Surrogate-model predictions

Fd$\bar{3}$m Si(100) with a Fm$\bar{3}$m Rh(100) overlayer by ML-r2SCAN+rVV10 (remark: this method failed a lab check: work of separation) -> work of separation 5.72 J m-2
P6$_{3}$/mmc MgMoN$_{2}$(0001) with a Pna2$_{1}$ ZnCl$_{2}$(110) overlayer by ML-r2SCAN+rVV10 -> work of separation 1.39 J m-2
Fm-3m Pt(111) on R-3m YOF(01-12) by ML-r2SCAN+rVV10 (remark: this method failed a lab check: work of separation) -> work of separation 1.16 J m-2
C2/c ZnSiO$_{3}$(100) with a R$\bar{3}$ MnTiO$_{3}$(0001) overlayer by ML-r2SCAN+rVV10 -> work of separation 1.95 J m-2
Fd$\bar{3}$m LaPt$_{2}$(111) with a Pm$\bar{3}$m CuAu$_{3}$(111) overlayer by ML-r2SCAN+rVV10 -> work of separation 2.82 J m-2
Fd-3m LaMg2(111) on C2/m Ga4GeO8(20-1) by ML-r2SCAN+rVV10 (remark: this method failed a lab check: work of separation) -> work of separation 1.33 J m-2
Pm$\bar{3}$m PrB$_{6}$(111) with a Fm$\bar{3}$m VH$_{2}$(111) overlayer by ML-r2SCAN+rVV10 -> work of separation 2.23 J m-2
P4$_{2}$/nmc ZrO$_{2}$(101) with a Fm$\bar{3}$m Co$_{2}$MnSn(111) overlayer by ML-r2SCAN+rVV10 (remark: this method failed a lab check: work of separation) -> work of separation 1.91 J m-2
I$\bar{4}$2d CuAlS$_{2}$(101) with a P6$_{3}$/mmc Ho(0001) overlayer by ML-r2SCAN+rVV10 (remark: this method failed a lab check: work of separation) -> work of separation 2.3 J m-2
I4/mmm TiAl$_{3}$(101) with a Pm$\bar{3}$m TaIr$_{3}$(100) overlayer by ML-r2SCAN+rVV10 -> work of separation 5.01 J m-2
film of Ga(010) on NiGe(111) by ML-r2SCAN+rVV10 (remark: this method has passed no lab check, and failed one on pairs that react) -> work of separation 1.91 J m-2
P2$_{1}$/c Ba$_{3}$P$_{14}$(010) with an I4/mcm Fe$_{2}$B(101) overlayer by ML-r2SCAN+rVV10 (remark: this method failed a lab check: work of separation) -> work of separation 2.12 J m-2